Calculated results with some random noise added

compound & system & method & remark & result \\
\hline
m-HfO2 & V_O defect and a vacant O site side by side & approximate HSE06 & at or just beyond a band edge in HSE06 & -3/-4 ionization level above the VBM 6.32 eV \\
ZrO2 & Ti atom at an interstitial site, q = +2, monoclinic & approximate HSE06 & If the spin changes on the way, to 2 unpaired electrons, the barrier in HSE06 could be as low as 2.35 eV & energy barrier for diffusion (excluding formation) (along [1 0 1]) 2.17 eV \\